A fitted model's guesses for known or invented materials (not calculations)

When intermetallic CsRbMgSn (Amm2, No. 38) is calculated with ML-r²SCAN, the electron effective mass is 0.36 electron masses.
When the AuSr–zirconia interface, interfacial oxygen 7 nm⁻² is calculated with ML-r²SCAN (remark: a learned potential made the glass), the unrelaxed work of separation is 3.03 J/m².
We ran ML-r²SCAN on B17Co10Fe73 metallic glass (remark: a learned potential made the glass) and found that its formation energy is 0.04 eV/atom.
When rhombohedral bismuth triiodide (0001)/rhombohedral cesium dichloroiodide (12-32) is calculated with ML-r2SCAN+rVV10 with HSE06 band edges, the valence offset (film less substrate) is -0.01 eV.
We ran ML-r2SCAN+rVV10 on a-Ca47Ge30Se23 (remark: a learned potential made the glass) and found that its formation energy is -0.96 eV/atom.
We ran ML-HSE06 on a (101)-oriented Ca3GeO4Cl2 surface (Pnma, No. 62) (from the bulk band edges) and found that its ionization energy is 7.16 eV.
When Ni(Cu) in magnesium copper phosphide (MgCuP) (Pnma, No. 62) (at the allowed chemical potentials that minimize its formation energy) is calculated with ML-r2SCAN with HSE06 band edges (remark: further charges may be stable), the formation energy with Fermi level in mid gap is 0.72 eV.
We ran ML-HSE06 on Si on Ga's site in GaAl2N3 (Cm) (remark: further charges may be stable) and found that its transition level above valence band (+1/0) is 4.68 eV.
We ran ML-r²SCAN on a dilute Ga dopant in Ag and found that its heat of solution from its element is -0.03 eV.
When a-Sb39Se50Si11 is calculated with ML-r2SCAN+rVV10 (remark: a learned potential made the glass), the formation energy is -0.18 eV/atom.
We ran ML-r²SCAN on the (001) surface of YMnAl (Imma) and found that its surface energy is 1.46 J/m².
When a (001)-oriented intermetallic Fe4Ag surface (Pmm2, No. 25) is calculated with ML-r²SCAN, the surface energy is 1.21 J/m².
We ran ML-r2SCAN+rVV10 on P4/nmm SnO(001) on P63/mmc InSe(0001) (remark: this method failed a lab check) and found that its work of separation is 0.23 J/m².
When Ca(OH)Cl (P-3m1, No. 164) is calculated with ML-r²SCAN, the electronic permittivity is 2.66.
We ran ML-r2SCAN+rVV10 with HSE06 band edges on P4/nmm SrHBr(001) on F-43m BP(110) and found that its valence offset (film less substrate) is -0.90 eV.
When the hexagonal thulium(10-10)/titanium dioxide (100) [P4_2/mnm] contact is calculated with ML-r2SCAN+rVV10 with HSE06 band edges (remark: this method failed a lab check; 4f levels left out), the electron barrier is 0.43 eV.